Machine-learning estimates, not calculations

| compound | functional | remark | ideal work of separation [J m⁻²] |
|---|---|---|---|
| P4/mmm TaRu(111) on Cmcm NbB(001) | ML-estimated r2SCAN+rVV10 | - | 4.5 |
| Cu(100) [Fm-3m] grown on Ti3Se4(11-20) [P63/m] | ML-estimated r2SCAN+rVV10 | - | 1.1 |
| Cr3C(011) [Pnma] grown on Nb3Sn(100) [Pm-3n] | ML-estimated r2SCAN+rVV10 | - | 4.5 |
| ZnCr2O4(100) [Fd-3m] grown on LiAlSi(100) [F-43m] | ML-estimated r2SCAN+rVV10 | - | 3.1 |
| Pm-3m LiTl(111) on Ibam SiSe2(010) | ML-estimated r2SCAN+rVV10 | this method failed a lab check: work of separation | 0.5 |
| Fm-3m Cu(100) on P-3m1 MgI2(0001) | ML-estimated r2SCAN+rVV10 | this method failed a lab check: work of separation | 0.3 |
| Cd(0001) [P63/mmc] grown on YSi2(10-10) [P6/mmm] | ML-estimated r2SCAN+rVV10 | - | 1 |
| Pnma LaRhO3(001) on Fm-3m KBr(110) | ML-estimated r2SCAN+rVV10 | - | 0.7 |